# Predictions of a model fitted to DFT for materials that may not exist

crystal  symmetry  functional  remark  result
MgO (100) (Fm-3m)/Ni3Sn4 (20-1) (C2/m) junction  -  ML-r²SCAN+rVV10  this method failed a lab check  work of separation 0.73 J/m²
TaNi6Bi (112)  P4/mmm  ML-r2SCAN meta-GGA  -  E_surf 1.57 J/m²